Within ML-r2SCAN meta-GGA, the (010) Zn2AsVO7 surface [Cm] is found to have an estimated surface gap of 2.35 eV.

Within ML-r2SCAN+rVV10, the (001) C4H12MgO10 surface [P-1] is found to have an estimated surface gap of 4.73 eV.

The (01-15) surface of Ba3Ta2Se8 [R-3m] was studied in ML-r2SCAN+rVV10, where its estimated surface gap equals 1.87 eV.

the (10-10) MgSe2H2 surface [P-3m1] was studied in ML-r2SCAN+U+rVV10, where its estimated surface gap equals 3.00 eV.

the (110) SnAl2Se surface [I-42d] was studied in ML-r2SCAN+rVV10, where its estimated surface gap equals 0.81 eV.

the (110) YAgTe2 surface [I-42d] was studied in ML-r2SCAN+rVV10, where its estimated surface gap equals 1.75 eV.

the (01-12) SmCsTe2 surface [R-3m] was studied in ML-r2SCAN+rVV10 (remark: 4f levels left out), where its estimated surface gap equals 1.48 eV.

Within ML-r2SCAN meta-GGA, the (20-21) Zn2CaF6 surface [P-31m] is found to have an estimated surface gap of 5.17 eV.

Within ML-r2SCAN meta-GGA, the (001) surface of LaAgMgSe3 [P21/m] is found to have an estimated surface gap of 1.23 eV.

the (001) CuLaSrTe3 surface [Cmcm] was studied in ML-r2SCAN meta-GGA, where its estimated surface gap equals 0.74 eV.

the (010) ScCuTeSe surface [Cc] was studied in ML-r2SCAN meta-GGA, where its estimated surface gap equals 0.66 eV.

the (010) In4SnS7 surface [Pmn2_1] was studied in ML-r2SCAN meta-GGA, where its estimated surface gap equals 1.91 eV.

Within ML-r2SCAN meta-GGA, the (100) dicalcium magnesium disilicate surface [P2_1/c] is found to have an estimated surface gap of 4.54 eV.

the (100) Ru2Y5O12 surface [C2/m] was studied in ML-r2SCAN meta-GGA, where its estimated surface gap equals 0.95 eV.

the (110) TiSO4 surface [C2/c] was studied in ML-r2SCAN meta-GGA, where its estimated surface gap equals 1.73 eV.

Within ML-r2SCAN+rVV10, the (010) V2TaLiK2S8 surface [Fddd] is found to have an estimated surface gap of 0.62 eV.

The (101) surface of Sr2Cu3O5 [Immm] was studied in ML-r2SCAN meta-GGA, where its estimated surface gap equals 0.24 eV.

Within ML-r2SCAN meta-GGA, the (100) Ga2VO8As surface [I-4m2] is found to have an estimated surface gap of 2.78 eV.

Within ML-r2SCAN+rVV10, the (100) ordered Zn0.25Hg0.75Te surface [P-43m] is found to have an estimated surface gap of 0.11 eV.

Within ML-r2SCAN+rVV10, the (001) surface of HoMnPS [P21/c] (remark: 4f levels left out) is found to have an estimated surface gap of 0.55 eV.

Within ML-r2SCAN+rVV10, the (010) surface of Na2Zn3SnP4 [Cm] is found to have an estimated surface gap of 0.52 eV.

The (001) surface of Ba2MnNbO6 [I4/mmm] was studied in ML-r2SCAN+U, where its estimated surface gap equals 0.90 eV.

Within ML-r2SCAN meta-GGA, the (101) BaCsPO4 surface [Pnma] is found to have an estimated surface gap of 3.82 eV.

Within ML-r2SCAN meta-GGA, the (31-1) Bi6CaO16S2 surface [C2] is found to have an estimated surface gap of 3.22 eV.